## SrCu$_{6}$Ga$_{6}$ [Immm, no. 71]
ML-r2SCAN meta-GGA results
predicted band gap: 0.00 eV